According to ML-r2SCAN+U shifted to the HSE06 gap, FrCs3Tl2W2F12 (space group I4/mmm) has a V-number of 28.6.